{"compound": "Rb2ReF7", "space_group": "C2/c", "method": "ML-HSE06", "estimated band gap [eV]": 3.55}
{"compound": "NaSr4SbRhO9", "space_group": "P21", "method": "ML-HSE06", "estimated band gap [eV]": 1.97}
{"compound": "KSn8Te8Rh8Cl31", "space_group": "P1", "method": "ML-DD-r2SCANH with spin-orbit coupling", "estimated band gap [eV]": 1.84}
{"compound": "Ca3Al3Te2S6F15", "space_group": "Pca21", "method": "ML-DD-r2SCANH with spin-orbit coupling", "estimated band gap [eV]": 4.09}
{"compound": "KCdCl2F", "space_group": "P21/m", "method": "ML-HSE06", "estimated band gap [eV]": 5.18}
{"compound": "MnSiH6", "space_group": "R-3", "method": "ML-HSE06", "estimated band gap [eV]": 2.62}
{"compound": "CuSc6Se3S2", "space_group": "P1", "method": "ML-HSE06", "estimated band gap [eV]": 0.00}
{"compound": "V2CeB2S7", "space_group": "Pnnm", "method": "ML-HSE06", "estimated band gap [eV]": 2.10}
{"compound": "BaScBS4", "space_group": "P21/m", "method": "ML-HSE06", "estimated band gap [eV]": 2.43}
{"compound": "K4PtO4", "space_group": "C2/m", "method": "ML-HSE06", "estimated band gap [eV]": 1.47}
{"compound": "AgCd2InS4", "space_group": "Pmn21", "method": "ML-HSE06", "estimated band gap [eV]": 1.90}
{"compound": "BaSrCeZrO6", "space_group": "P-1", "method": "ML-HSE06", "estimated band gap [eV]": 4.27}
{"compound": "Si(SeO4)2", "space_group": "P21/c", "method": "ML-HSE06", "estimated band gap [eV]": 4.95}
{"compound": "Mg2V2Zn3O10", "space_group": "R3", "method": "ML-QSGW", "estimated band gap [eV]": 6.60}
{"compound": "Ti4Mn9Po3Sb3Te5", "space_group": "P21/m", "method": "ML-HSE06", "estimated band gap [eV]": 0.41}
{"compound": "Lu3Cu3Sb4", "space_group": "I-43d", "method": "ML-G0W0 with spin-orbit coupling", "estimated band gap [eV]": 0.57}
{"compound": "PbCu2(SeO3)3", "space_group": "P-1", "method": "ML-HSE06", "estimated band gap [eV]": 3.48}
{"compound": "Cd7Zn24CoPS31", "space_group": "Cm", "method": "ML-HSEsol", "estimated band gap [eV]": 1.89}
{"compound": "Li9ZrSn2Se12", "space_group": "Pbca", "method": "ML-DD-r2SCANH with spin-orbit coupling", "estimated band gap [eV]": 1.97}
{"compound": "ScGeNbO6", "space_group": "Pbca", "method": "ML-HSE06", "estimated band gap [eV]": 4.57}
{"compound": "Cs2GdF5", "space_group": "Pnma", "method": "ML-HSE06", "estimated band gap [eV]": 8.59}
{"compound": "Ni3PAs", "space_group": "P3m1", "method": "ML-HSE06+D3", "estimated band gap [eV]": 0.00}
{"compound": "Pb5Sn2PO", "space_group": "Cmc21", "method": "ML-HSE06", "estimated band gap [eV]": 0.00}
{"compound": "MgLuInO4", "space_group": "R3m", "method": "an ML model of an optimally tuned hybrid with spin-orbit coupling", "estimated band gap [eV]": 4.78}
{"compound": "BaLa4S6", "space_group": "Cmcm", "method": "ML-HSE06", "estimated band gap [eV]": 0.00}
{"compound": "TcTe2", "space_group": "Pmn21", "method": "ML-HSE06", "estimated band gap [eV]": 0.29}
{"compound": "Ti3SiO6", "space_group": "P4/nmm", "method": "ML-HSE06", "estimated band gap [eV]": 1.22}
{"compound": "Ca9CdO10", "space_group": "Cmmm", "method": "ML-HSE06", "estimated band gap [eV]": 4.75}
{"compound": "Tl2AgH4AuO6", "space_group": "Pnnm", "method": "ML-G0W0 with spin-orbit coupling", "estimated band gap [eV]": 2.49}
{"compound": "Na5Br4Cl", "space_group": "Immm", "method": "ML-HSE06", "estimated band gap [eV]": 5.55}
{"compound": "SrMgPdF6", "space_group": "P312", "method": "ML-HSE06", "estimated band gap [eV]": 4.50}
{"compound": "KNaZnH4", "space_group": "P21/m", "method": "ML-HSE06", "estimated band gap [eV]": 5.20}